Surrogate-model predictions

ML-estimated r2SCAN+rVV10 gives cubic HfN (100) on a hexagonal WN (10-12) substrate an interfacial work of separation of 2.99 J/m². ML-estimated r2SCAN+rVV10 predicts that SnSe (100) [Pnma] on a tetragonal AlInP2 (100) [zincblende (110)] substrate has an interfacial work of separation of 0.54 J/m². ML-estimated r2SCAN+rVV10 gives P6/mmm TiB2(10-12) on Pm-3m Cu3Au(100) an interfacial work of separation of 3.7 J/m². ML-estimated r2SCAN+rVV10 predicts that rhombohedral Bi2Te2S (0001) on an orthorhombic ZnSiN2 (010) substrate has an interfacial work of separation of 0.44 J/m². ML-estimated r2SCAN+rVV10 gives β-Ta2N (0001) on a rosiaite-type PbSb2O6 (11-20) substrate (remark: this method failed a lab check: work of separation) an interfacial work of separation of 4.9 J/m². ML-estimated r2SCAN+rVV10 gives C2/m CuAl(10-1) on Fm-3m Ca(100) an interfacial work of separation of 2.22 J/m². ML-estimated r2SCAN+rVV10 gives cubic MgSe (100) on a cubic Si (100) substrate an interfacial work of separation of 0.77 J/m². ML-estimated r2SCAN+rVV10 gives tetragonal CuAu (001) on a tetragonal PaAs2 (001) substrate an interfacial work of separation of 2.74 J/m². ML-estimated r2SCAN+rVV10 predicts that MAX-phase V2GaC (0001) on a SiO2 (101) [P4_12_12] substrate (remark: this method failed a lab check: work of separation) has an interfacial work of separation of 3.18 J/m². ML-estimated r2SCAN+rVV10 gives rock-salt TbAs (100) on a sulvanite-type Cu3VSe4 (100) substrate (remark: this method failed a lab check: work of separation) an interfacial work of separation of 1.04 J/m². ML-estimated r2SCAN+rVV10 predicts that the TiB (210)/Au (111) interface (remark: this method has passed no lab check, and failed one on pairs that react) has an interfacial work of separation of 2.88 J/m². ML-estimated r2SCAN+rVV10 gives Cmcm Pd3Te2(010) on Pbca ZnSb(100) (remark: this method failed a lab check: work of separation) an interfacial work of separation of 1.1 J/m². ML-estimated r2SCAN+rVV10 gives cubic HfRu (110) on a Td-WTe2 (001) substrate an interfacial work of separation of 1.64 J/m². ML-estimated r2SCAN+rVV10 gives fcc Co (110) on an orthorhombic LaYO3 (001) substrate (remark: this method failed a lab check: work of separation) an interfacial work of separation of 2.07 J/m². ML-estimated r2SCAN+rVV10 gives Pm-3m SrTl(100) on F-43m CuI(100) (remark: this method failed a lab check: work of separation) an interfacial work of separation of 1.14 J/m². ML-estimated r2SCAN+rVV10 predicts that hexagonal TaS2 (0001) on a trigonal TiSe2 (0001) substrate has an interfacial work of separation of 0.32 J/m². ML-estimated r2SCAN+rVV10 gives orthorhombic ScAlO3 (100) on an orthorhombic Sr3GeO (100) substrate an interfacial work of separation of 1.23 J/m². ML-estimated r2SCAN+rVV10 predicts that C2/m Ni3Sn4(100) on Pm-3m ThRh3(100) has an interfacial work of separation of 3.76 J/m². ML-estimated r2SCAN+rVV10 gives orthorhombic Cr3C2 (001) on a tetragonal BiOBr (001) substrate (remark: this method failed a lab check: work of separation) an interfacial work of separation of 0.84 J/m². ML-estimated r2SCAN+rVV10 gives marcasite-type CuSe2 (101) on an AlB2-type ThNi2 (10-10) substrate an interfacial work of separation of 3.44 J/m². ML-estimated r2SCAN+rVV10 predicts that P4/mmm BaNb4O6(100) on Fm-3m CoSi2(110) has an interfacial work of separation of 2.77 J/m². ML-estimated r2SCAN+rVV10 predicts that cubic CdS (100) on a cubic KMgF3 (100) substrate has an interfacial work of separation of 0.65 J/m². ML-estimated r2SCAN+rVV10 gives body-centered tetragonal In (001) on an orthorhombic Bi2S3 (100) substrate (remark: this method failed a lab check: work of separation) an interfacial work of separation of 0.47 J/m². ML-estimated r2SCAN+rVV10 gives cubic CoAl (100) on a hexagonal V2AlC (0001) substrate an interfacial work of separation of 5.85 J/m². ML-estimated r2SCAN+rVV10 predicts that trigonal NiTe2 (0001) on a cubic ScPtSb (100) substrate (remark: this method failed a lab check: work of separation) has an interfacial work of separation of 1.03 J/m². ML-estimated r2SCAN+rVV10 predicts that rock-salt TmN (100) on an orthorhombic GeAsSe (001) substrate has an interfacial work of separation of 0.52 J/m². ML-estimated r2SCAN+rVV10 gives I4/mmm Hf3Te2(001) on P-6m2 NbN(10-10) an interfacial work of separation of 0.5 J/m². ML-estimated r2SCAN+rVV10 gives cubic PmPo (100) on a tetragonal FePt (001) substrate an interfacial work of separation of 2.5 J/m². ML-estimated r2SCAN+rVV10 gives rhombohedral IrF3 (10-14) on a tetragonal RuIn3 (101) substrate an interfacial work of separation of 3.2 J/m². ML-estimated r2SCAN+rVV10 gives bcc K (110) on a rhombohedral Bi (01-12) substrate an interfacial work of separation of 0.77 J/m². ML-estimated r2SCAN+rVV10 gives rock-salt InTe (111) on a trigonal Ti6O (0001) substrate an interfacial work of separation of 2.51 J/m². ML-estimated r2SCAN+rVV10 predicts that cubic YZn (111) on a kagome CoSn (0001) substrate has an interfacial work of separation of 3.47 J/m².